Properties predicted by machine learning for possibly hypothetical materials (not calculations):

ML-r²SCAN+rVV10 with HSE06 band edges predicts that hexagonal PbI₂(0001) [4H polytype]/orthorhombic CaZrO₃(010) has an E_v(PbI₂) - E_v(CaZrO₃) of 0.15 eV.

ML-r2SCAN predicts that the CoHfV₂(10-11) surface (R3m) has a r2SCAN E_ad(OOH) of 1.39 eV.

ML-r2SCAN predicts that O₅Y₂Zn₂ (Cmcm) has a high-frequency dielectric constant of 4.09.

ML-r2SCAN gives Ta₀.₅₄Sc₀.₂₄Nb₀.₂₂O₂.₂₆ glass (remark: a learned potential made the glass) a static relative permittivity ε_r of 19.7.

ML-r²SCANh gives C₃Co₄Fe₂Ni₁₅ (R3) (remark: without LO-TO splitting) a top zone-centre optical mode of 628 cm-1.

ML-r2SCAN gives Lu2MgSnO6 (P21) an effective mass of holes of 5.0 mₑ.

ML-r2SCAN gives As₂MgO₆ (P-31m) an elastic shear modulus of 92 GPa.

ML-r²SCAN+rVV10 gives As₄Ba₂CaIn₂ (C2/m) an effective mass of holes of 0.55 mₑ.

ML-r²SCAN+rVV10 predicts that the CuPd₃S₄(101) surface (P4₂/m) has a specific surface energy of 1.02 J m-2.

ML-r2SCAN predicts that Fe₁₀Nb₃Sn₅Ti₂ (Imm2) has a plasma energy of 1.77 eV.

ML-r²SCAN+rVV10 predicts that Sn(100) on TiAl-ended Ti3AlN(001) (antiperovskite structure) (remark: this method failed a lab check) has a work of separation of 2.13 J m-2.

ML-r²SCAN+rVV10 predicts that bilayer Pb3As2Te6 (remark: this method failed a lab check) has a work of separation of 0.349 J m-2.

ML-r²SCAN with HSE06's shift predicts that La₀.₄₈Nb₀.₂₇Ti₀.₂₅O₁.₈₉ glass (remark: a learned potential made the glass; this method failed a lab check) has an estimated Tauc bandgap E_g of 4.56 eV.

an ML model of a dielectric-dependent hybrid with spin–orbit coupling gives K₀.₅Na₀.₅NbO₃/K₀.₅Ag₀.₅NbO₃, pseudomorphic on K₀.₅Ag₀.₅NbO₃(001) (remark: this method failed a lab check) an E_v(K₀.₅Na₀.₅NbO₃) - E_v(K₀.₅Ag₀.₅NbO₃) of -0.28 eV.

ML-r2SCAN gives the CuLaSb₂(102) surface (P4/nmm) a work function of 3.87 eV.

ML-r²SCAN+rVV10 gives Au(001) on a NiSi(111) substrate (remark: this method failed a lab check) a work of separation of 2.62 J m-2.

ML-r2SCAN gives the Ca₂₄O₃₆OsZr₅(0001) surface (P-3) an ionization potential (IP) of 2.66 eV.

ML-r²SCAN+rVV10 gives orthorhombic CoB(110) on a TaN(11-20) [P-62m] substrate (remark: this method failed a lab check) a work of separation of 2.98 J m-2.

ML-r2SCAN predicts that the Ir₂La₇Te₂(011) surface (Imm2) has a specific surface energy of 0.67 J m-2.

ML-HSE06 with spin–orbit coupling gives GaAs/AlGaAs (Al fraction 0.625), pseudomorphic on GaAs(110) (remark: this method failed a lab check) an E_c(Al₀.₆₂₅Ga₀.₃₇₅As) - E_c(GaAs) of 0.29 eV.

ML-r2SCAN predicts that Al₃Cu₄La₂Zn (P-4m2) has a plasma energy of 4.26 eV.

ML-r²SCAN with HSE06 band edges gives a P-for-N substitution (P_N) in CaN₂Th (R-3m) (in the growth that favours it most) (remark: further charges may be stable) an energy of defect formation with the Fermi level at the gap centre of 2.14 eV.

ML-r²SCAN and r²SCAN+rVV10 predicts that SrC₄Br₂H₄I₂ (C2/m) has a high-frequency dielectric constant of 3.27.

ML-PBEsol predicts that the MgNb₂Ta(110) surface (Cmme) has a work function of 3.95 eV.

ML-r2SCAN predicts that In and Ti on each other's sites in TiIn3 (P63/mmc) (charge: 0) has a close anti-site pair energy of 1.56 eV.

ML-r²SCAN+rVV10 gives P63/mmc Ti(10-11) on Fdd2 Sr3As4(110) (remark: this method failed a lab check) a work of separation of 2.73 J m-2.

an ML model of a dielectric-dependent hybrid with spin–orbit coupling predicts that Ca0.5Pb0.5Zr0.5Sn0.5O3/PbHf0.25Sn0.75O3 on Ca0.5Pb0.5Zr0.5Sn0.5O3(001) (remark: this method failed a lab check) has an E_v(Ca₀.₅Pb₀.₅Zr₀.₅Sn₀.₅O₃) - E_v(PbHf₀.₂₅Sn₀.₇₅O₃) of 0.27 eV.

ML-r²SCAN+rVV10 with HSE06 band edges predicts that cubic BaF₂(110)/cubic Si(110), coincidence cell 2 has an E_v(BaF₂) - E_v(Si) of -5.47 eV.

ML-r2SCAN gives In₂LiN₅Si₂ (P2₁) an effective mass of holes of 1.80 mₑ.

ML-r2SCAN gives cadmium in titanium at 800 K a free energy of grain boundary segregation of -0.25 eV.

ML-r2SCAN gives BiCr₂F₈ (P-3) a m_e* of 2.43 mₑ.

ML-r²SCAN with HSE06's shift predicts that amorphous Te50Sb11Se39 (remark: a learned potential made the glass; this method failed a lab check) has an estimated Tauc bandgap E_g of 0.69 eV.